Zr4Pd3CuSn4 in P-43m, cubic by ML-r²SCAN → solar absorptivity of the opaque material 52.6 %
BaRuCuSb in F-43m, cubic by ML-r²SCAN → solar absorptivity of the opaque material 48.6 %
Hf4NiCuAs2 in Pm, monoclinic by ML-r²SCAN → solar absorptivity of the opaque material 50.4 %
Ti2V4Cu3Ni4Pt2 in Cmc2_1, orthorhombic by ML-r²SCAN → solar absorptivity of the opaque material 38.8 %
YMn6Co3Cu3Si3 in C2/m, monoclinic by ML-r²SCAN → solar absorptivity of the opaque material 43.9 %
YGa2Fe2Co in Cmmm by ML-r²SCAN → solar absorptivity of the opaque material 42.8 %
ScHf4In in Cmmm, orthorhombic by ML-r²SCAN → solar absorptivity of the opaque material 41.2 %
Nb2Fe8W11 in I4/mmm by ML-r²SCAN → solar absorptivity of the opaque material 36.5 %
CeNpN2Se in I4mm by ML-r²SCAN → solar absorptivity of the opaque material 68.4 %
Co2HfPt2 in P4/mbm, tetragonal by ML-r²SCAN → solar absorptivity of the opaque material 41.2 %
La4Zr3 in I4/mmm by ML-r²SCAN → solar absorptivity of the opaque material 30.6 %
SrZrSb in P4/nmm, tetragonal by ML-r²SCAN → solar absorptivity of the opaque material 61.0 %
Sn2IrGe in P4mm, tetragonal by ML-r²SCAN → solar absorptivity of the opaque material 40.0 %
Pd4SiBi4 in I4/m by ML-r2SCAN+rVV10 → solar absorptivity of the opaque material 35.5 %
SrZnSn2 in P2_1/m, monoclinic by ML-r²SCAN → solar absorptivity of the opaque material 43.6 %
Ba8La6FeCo3Bi2 in P4mm, tetragonal by ML-r²SCAN → solar absorptivity of the opaque material 50.7 %